Approximate values from a learned model for possibly hypothetical materials (not calculations).

1. RbSr$_2$AsI$_2$ (space group P3): ML-r2SCAN meta-GGA directionally averaged lattice thermal conductivity κ$_l$ at 300 K for a monoisotopic composition (Peierls–Boltzmann equation, r2SCAN) 0.73 W/m-K
2. LiHgTaS$_4$ (space group I-4): ML-r2SCAN meta-GGA directionally averaged lattice thermal conductivity κ$_l$ at 300 K for a monoisotopic composition (Peierls–Boltzmann equation, r2SCAN) 1.04 W/m-K
3. Sc2SiO5 (space group C2/c), at 300 K: ML-r2SCAN meta-GGA phonon thermal conductivity of the isotopically pure crystal 3.9 W/m-K
4. K2NiF4-type K$_2$MgF$_4$, 300 K: ML-r2SCAN meta-GGA phonon thermal conductivity of the isotopically pure crystal 3.9 W/m-K
5. YBeSiBO$_6$ (space group P-1): ML-r2SCAN meta-GGA directionally averaged lattice thermal conductivity κ$_l$ at 300 K for a monoisotopic composition (Peierls–Boltzmann equation, r2SCAN) 10.0 W/m-K
6. Mn$_2$Zn$_3$CoS$_6$ (space group Cm): ML-r2SCAN+rVV10 directionally averaged lattice thermal conductivity κ$_l$ at 300 K for a monoisotopic composition (Peierls–Boltzmann equation, r2SCAN) 13.5 W/m-K
7. BaLa$_8$CoSi$_6$O$_{26}$ (space group P3), 300 K: ML-r2SCAN+U phonon thermal conductivity of the isotopically pure crystal 1.64 W/m-K
8. Ra$_2$SrTeO$_6$ (space group Fm-3m): ML-r2SCAN meta-GGA directionally averaged lattice thermal conductivity κ$_l$ at 300 K for a monoisotopic composition (Peierls–Boltzmann equation, r2SCAN) 2.00 W/m-K
9. LuBiO$_2$Se (space group P2$_1$/m), 300 K: ML-r2SCAN meta-GGA phonon thermal conductivity of the isotopically pure crystal 3.5 W/m-K
10. orthorhombic ScAlSe3 (space group Ama2, orthorhombic), temperature: 300: ML-r2SCAN+rVV10 directionally averaged lattice thermal conductivity κ$_l$ at 300 K for a monoisotopic composition (Peierls–Boltzmann equation, r2SCAN) 5.3 W/m-K
11. SrCa$_3$TeAs$_2$ (space group P2$_1$), temperature: 300: ML-r2SCAN+rVV10 directionally averaged lattice thermal conductivity κ$_l$ at 300 K for a monoisotopic composition (Peierls–Boltzmann equation, r2SCAN) 1.56 W/m-K
12. Rb$_3$AsSe$_{16}$ (space group Fd-3), temperature: 300: ML-r2SCAN+rVV10 directionally averaged lattice thermal conductivity κ$_l$ at 300 K for a monoisotopic composition (Peierls–Boltzmann equation, r2SCAN) 0.252 W/m-K
13. Hf$_7$TeO$_{16}$ (space group Cmmm), 300 K: ML-r2SCAN+U phonon thermal conductivity of the isotopically pure crystal 7.8 W/m-K
14. CoPSe (space group P2$_1$3), temperature: 300: ML-r2SCAN+rVV10 directionally averaged lattice thermal conductivity κ$_l$ at 300 K for a monoisotopic composition (Peierls–Boltzmann equation, r2SCAN) 38 W/m-K
15. KNaH$_6$PtO$_6$ (space group P-1): ML-r2SCAN meta-GGA directionally averaged lattice thermal conductivity κ$_l$ at 300 K for a monoisotopic composition (Peierls–Boltzmann equation, r2SCAN) 2.25 W/m-K
16. LuAgTeSe (space group R-3m): ML-r2SCAN+rVV10 directionally averaged lattice thermal conductivity κ$_l$ at 300 K for a monoisotopic composition (Peierls–Boltzmann equation, r2SCAN) 0.76 W/m-K
17. Mn$_3$VO$_6$ (space group Cmc2$_1$), 300 K: ML-r2SCAN+U phonon thermal conductivity of the isotopically pure crystal 2.44 W/m-K
18. CaIn$_2$(P$_2$O$_7$)$_2$ (space group C2/c), 300 K: ML-r2SCAN meta-GGA phonon thermal conductivity of the isotopically pure crystal 1.50 W/m-K
19. ZnGa2SnP4 (space group I-42m): ML-r2SCAN meta-GGA directionally averaged lattice thermal conductivity κ$_l$ at 300 K for a monoisotopic composition (Peierls–Boltzmann equation, r2SCAN) 57 W/m-K
20. AlZn7Si7N15 (space group Pm), at 300 K: ML-r2SCAN meta-GGA phonon thermal conductivity of the isotopically pure crystal 49 W/m-K
21. LiIn$_3$GaP$_3$TeSe (space group Imm2), temperature: 300: ML-r2SCAN+rVV10 directionally averaged lattice thermal conductivity κ$_l$ at 300 K for a monoisotopic composition (Peierls–Boltzmann equation, r2SCAN) 10.3 W/m-K
22. Mg2CdIn2S6 (space group P1), temperature: 300: ML-r2SCAN meta-GGA directionally averaged lattice thermal conductivity κ$_l$ at 300 K for a monoisotopic composition (Peierls–Boltzmann equation, r2SCAN) 4.4 W/m-K
23. Cd$_2$SiO$_4$ (space group P4$_3$22): ML-r2SCAN meta-GGA directionally averaged lattice thermal conductivity κ$_l$ at 300 K for a monoisotopic composition (Peierls–Boltzmann equation, r2SCAN) 4.4 W/m-K
24. BaSr$_4$Te$_5$ (space group I4/mmm), 300 K: ML-r2SCAN+rVV10 phonon thermal conductivity of the isotopically pure crystal 7.0 W/m-K